These calculated values have been blurred a little, so none is exact

approximate HSE06 gives In substituting for Hf adjacent to N substituting for O in monoclinic HfO2 [P21/c] a neutral binding energy of 1.5 eV.